Machine-learning estimates, not calculations

[ML-r2SCAN+rVV10] SrHg(100)/CoSi₂(111): work of separation = 2.2 J/m²
[ML-r2SCAN+rVV10] TiTe₂(0001)/CoGa₃(100): work of separation = 0.8 J/m²
[ML-r2SCAN+rVV10] ZnWO₄(110)/BeSe(110): work of separation = 0.8 J/m²
[ML-r2SCAN+rVV10] Re(0001)/Sb₂Te₃(0001) (remark: this method failed a lab check: work of separation): work of separation = 1.7 J/m²
[ML-r2SCAN+rVV10] ThIr₅(0001)/CsS(010) (remark: this method failed a lab check: work of separation): work of separation = 1.5 J/m²
[ML-r2SCAN+rVV10] HoRh(111)/RbHoSe₂(101̄4) (remark: this method failed a lab check: work of separation): work of separation = 1.3 J/m²
[ML-r2SCAN+rVV10] Pm-3n Cr3Si(111) on P-6c2 BaTiSi3O9(0001) (remark: this method failed a lab check: work of separation): work of separation = 1.9 J/m²
[ML-r2SCAN+rVV10] W₂B(211)/Pt₂Si(100): work of separation = 4 J/m²
[ML-r2SCAN+rVV10] Ca(111) deposited on baddeleyite-type ZrO₂(111) (remark: this method failed a lab check: a work of adhesion's change between two substrates): work of separation = 1.4 J/m²
[ML-r2SCAN+rVV10] I4/m Ti5Se4(110) on Pm-3m CoGa(110): work of separation = 1.5 J/m²
[ML-r2SCAN+rVV10] P63/mmc AuSn(0001) on Fm-3m SrO(100) (remark: this method failed a lab check: work of separation): work of separation = 0.9 J/m²
[ML-r2SCAN+rVV10] YRh₂(110)/RbI(110) (remark: this method failed a lab check: work of separation): work of separation = 0.8 J/m²
[ML-r2SCAN+rVV10] Pt(111) on Si-ended V3Si(111) (A15 structure) (remark: this method has passed no lab check, and failed one on pairs that react): work of separation = 5 J/m²
[ML-r2SCAN+rVV10] K₂HgO₂(001)/ZnSe(100): work of separation = 0.7 J/m²
[ML-r2SCAN+rVV10] Pd₄Se(001)/VTc(111): work of separation = 5 J/m²
[ML-r2SCAN+rVV10] perovskite CaSnO₃(001)/Na₂O(110): work of separation = 1.6 J/m²
[ML-r2SCAN+rVV10] HfSiS(001)/FeS₂(100) (remark: this method failed a lab check: work of separation): work of separation = 0.4 J/m²
[ML-r2SCAN+rVV10] Ca₂Ta₂O₇(110)/Cu₂O(110): work of separation = 1.3 J/m²
[ML-r2SCAN+rVV10] P42/mnm ZnF2(100) on I41/a CaZnF4(101): work of separation = 0.7 J/m²
[ML-r2SCAN+rVV10] TiAl(001)/Pt₃Si(110): work of separation = 5.2 J/m²
[ML-r2SCAN+rVV10] Ru(0001)/Pt₆Si₅(001): work of separation = 4.5 J/m²
[ML-r2SCAN+rVV10] I4/mmm Mn3Ga(001) on Pm-3m TiRu(100): work of separation = 4.2 J/m²
[ML-r2SCAN+rVV10] PtAl(100)/LaH₂(111): work of separation = 2.2 J/m²
[ML-r2SCAN+rVV10] HoTe(100)/YGe(010): work of separation = 1.2 J/m²